Approximate values from a learned model for materials that may not exist (not first-principles results)

[ML-r2SCAN+rVV10] Na3Ba3SbAs2 (P-62m): E_f = -1.1 eV per atom
[ML-r²SCAN] orthorhombic ordered Sr0.5Ca0.5Ag5 (Pmmm, #47): E_f = -0.2 eV per atom